Compound  Symmetry  Theory  C12 [GPa]
Nd₃ZnN₃  P4/mmm, #123  ML-r2SCAN  77
Mg₂AsPO₇  Cm, #8  ML-r2SCAN  64
Cs₁₂Sn₁₂SbAs₄Pb₃  P4/mmm, #123  ML-r2SCAN+rVV10  10
Ca₆La₉Mg₁₂Ga₈  I4/mmm, #139  ML-r2SCAN  26
Ce₃Ni₃Si₂  Pnma, #62  ML-r2SCAN  58
Sc4MgRhIn2  R-3m  ML-r2SCAN  59
Ag₃AuSn₃  C2/m, #12  ML-r2SCAN  61
In₈Ga₆Sn₅Pd₁₆  P-1, #2  ML-r2SCAN  87
Ag5Pt  P-62m  ML-r2SCAN  104
Na5GeAs3  Pnma  ML-r2SCAN+rVV10  19
Zr₂MnIrRh₃  P4/mmm, #123  ML-r2SCAN  151
GaZn₅  P-62m, #189  ML-r2SCAN  65
Mn₁₂Ge₁₂RuRh  P3m1, #156  ML-r2SCAN  62
C₂₄H₂₆N₄Mg₂O₁₆  P-1, #2  ML-r2SCAN+rVV10  17
ScPt₂Si₂  I4/mmm, #139  ML-r2SCAN  113
Sr₃Sc₂HfO₉  P-3m1, #164  ML-r2SCAN  89
BaCaZnBi₂  Cmc2₁, #36  ML-r2SCAN+rVV10  25
NiCo₂Ge₃  P31m, #157  ML-r2SCAN  119
MgPtSi2  Pm-3m  ML-r2SCAN  93
Bi₂Rh₂O₇  Fd-3m, #227  ML-r2SCAN  133
PaMnSi  P4/nmm  ML-r2SCAN  55
VAu₁₂Sc₃  P4/mmm, #123  ML-r2SCAN  125
Nb₆GaGe  Pm-3, #200  ML-r2SCAN  123
Na₅Nb₆O₁₈  P1, #1  ML-r2SCAN  62